## NaSiBO4 [P21/c]
ML-r2SCAN+rVV10 results
r2SCAN-BTE orientationally averaged lattice thermal conductivity at room temperature in the isotopically pure limit: 5.9 W/m·K

## phenyl cyanide (C7H5N) [Pc]
ML-r2SCAN results
bulk modulus: 10.6 GPa

## Mg7Sb2O12 [C2/c]
ML-r2SCAN results
CBM effective mass: 0.40 m₀

## Ca4YSc5 [P4/mmm]
ML-r2SCAN results
formation enthalpy: 0.13 eV per atom

## Pm-3m MgAu(100) on Pbcn CaB2O4(001)
ML-r2SCAN+rVV10 results
remark: this method failed a lab check
separation work: 0.57 J/m2

## film of P-43m Cu3NbS4(100) on P42/mnm MgF2(100)
ML-r2SCAN+rVV10 with HSE06 band edges results
barrier height for holes going from Cu3NbS4 to MgF2: 5.95 eV

## α-pentalithium aluminate, vanadium on the Al site
ML-r2SCAN with HSE06 band edges results
remark: further charges may be stable
acceptor ionization energy (0/-1): 5.92 eV

## Sn in Pd at 700 K
ML-r2SCAN results
free energy of grain boundary segregation: -0.23 eV

## (01-18)-oriented Hf7Al2BiN3 surface [R-3m]
ML-r2SCAN+rVV10 results
surface energy σ: 1.70 J/m2

## SrO-ended cubic perovskite-structured SrTiO3(001) with a TiAl(101) overlayer
ML-r2SCAN+rVV10 results
remark: this method failed a lab check
ideal work of separation (W_sep): 1.17 J/m2

## (332)-oriented ordered Li4Mg1.5Zn1.5O5 surface [Pmm2]
ML-r2SCAN results
surface energy σ: 1.04 J/m2

## gadolinium digermanate (Gd2Ge2O7) [P41212], Gd vacancy hopping, ion charge: 3, path: the easiest
ML-r2SCAN on a learned potential's paths results
migration barrier: 2.44 eV